Estimates from a network trained on simulations for possibly hypothetical materials (not simulated directly)

Calculations on Zn3Sn [Pmmn] with ML-PBEsol + SOC yield a resistivity at 300 K of 11.0 μΩ cm.

With ML-r²SCAN, we obtain for monoclinic Pd₂Ag₅ [C2/m] a bulk modulus of 125 GPa.

With ML-r²SCAN, we obtain for trigonal Fe₃Al₂O₂N [P3̄m1] a formation energy of -1.25 eV/atom.

With ML-r²SCAN+rVV10 with HSE06 band edges, we obtain for NaCl-type LuN (100) deposited on cubic ScN (100) a valence offset (film less substrate) of 0.01 eV.

With ML-HSE06, we obtain for rhombohedral BiCuP₂Te₆ (101̄1) [R3̄] (from the bulk band edges) an ionization potential of 5.34 eV.

With ML-r²SCAN, we obtain for BaAl2P2 [P63/mmc] a hole mass of 0.314 m_e.

With ML-r²SCAN, we obtain for monoclinic Ta₈GeC₄ [C2/m] a resistivity at 300 K of 66 μΩ cm.

With ML-HSE06, we obtain for triclinic Cr₂WSiO₆ [P1] a predicted band gap of 1.48 eV.

With ML-r²SCAN+D3, we obtain for non-crystalline SiSe (atomic ratio Si:Se = 12:88) (remark: a learned potential made the glass) a formation energy of -0.08 eV/atom.

Calculations on monoclinic SiF₄ [C2] with ML-r²SCAN+rVV10 yield an electron effective mass of 0.68 m_e.

Calculations on monoclinic MnBr₂ (001) [C2/m] (from the bulk band edges) with ML-HSE06 yield an ionization potential of 7.28 eV.

Calculations on a H interstitial defect (Hᵢ) in monoclinic K₃BAs₂ [C2/c] with ML-DD-RSH-CAM (remark: further charges may be stable) yield a transition level above valence band (+1/0) of 1.07 eV.